All results below come from a machine-learned surrogate that estimates what the named method would give; none is a calculation or measurement. Some random noise has been added.

Checked the surrogate r2SCAN relaxed work of separation for Cu(001) deposited over C impurities at 1.2e15 cm⁻² on CrB-type TaB(111) (remark: not checked against measurements) and got 1.69 J/m².
Estimated pairing energy (isolated neutral defects minus neutral pair, positive if bound) for monolayer MoTe2 with substitutional F on the Mo site sitting right next to one Sc atom adsorbed on the sheet (surrogate HSE06): 4.4 eV.
For the binding energy (separated minus paired, all defects neutral) of the Nb interstitial immediately neighbouring one Au atom in an interstitial position in germanium, surrogate HSE06 yields 1.1 eV.
If surrogate r2SCAN is used for Hf-ended aluminium diboride-type HfB2(0001) coated with Pb(111), with 1.2e15 atoms/cm² of B at the boundary (remark: not checked against measurements), the resulting relaxed separation energy per unit area is 2.01 J/m².
The predicted relaxed separation work for CuZn(110)/rock salt-type TaN(001) with Al impurities at 1.2e15 cm⁻² between film and substrate (remark: this method has passed no lab check, and failed one on pairs that react), using surrogate r2SCAN+rVV10, is 2.54 J/m².
Surrogate r2SCAN+rVV10 | Cu(001) on Ti-ended aluminium diboride-type TiB2(0001) with N at 3/4 monolayer coverage between them (remark: this method has passed no lab check, and failed one on pairs that react) | work of separation after relaxation | 2.7 J/m²
The entry for the complex formed when an interstitial Ru atom joins the dopant-decorated vacancy Ga2V in germanium (remark: all defects neutral) records the surrogate HSE06 binding energy of the added interstitial as about 3.5 eV.
System: an interstitial W atom at the interface that SiGe(001) forms with CaSi (CrB type) (remark: an idealized interface); functional: surrogate r2SCAN; bulk-to-interface segregation energy: about -0.79 eV.
System: the P_Ge substitutional defect at the interface between amorphous Ho0.7Si0.3O1.41N0.16 and Ge(001) (remark: an idealized interface; a learned potential made the glass); functional: surrogate r2SCAN; dopant segregation energy (best interface site relative to the semiconductor interior, negative if the interface is preferred): -1.7 eV.
Q: What is the surrogate r2SCAN film-substrate work of separation (including relaxation, with the impurity remaining on the surface where it is more stable) for the Nb(110)/B-ended Ta2B(001) (CuAl2 structure) interface after the addition of 7.5e14 atoms/cm² of F (remark: not checked against measurements)? A: 1.0 J/m².
For a single O interstitial in the first coordination shell of the Ta interstitial in BN (P63/mmc), we find the surrogate HSE06 association energy (energy released on pairing, with all species neutral) to be 4.5 eV.
Surrogate HSE06 | a complex of Sc occupying one Si site and the Fe interstitial at nearest-neighbour separation in SiC (P63mc) | binding energy (energy released when two neutral defects form a neutral pair) | 2.43 eV
In this work, the pair binding energy (neutral charge states, negative if unbound) for a single La atom replacing Si in the first coordination shell of interstitial F in Si (Fd-3m) at the surrogate HSE06 level is 2.5 eV.
Here the segregation energy for the Zr interstitial at the junction of PtAl2 (relaxed from COD 9009032) and Ge(001) (remark: an idealized interface) is given by surrogate r2SCAN as about -2.8 eV.
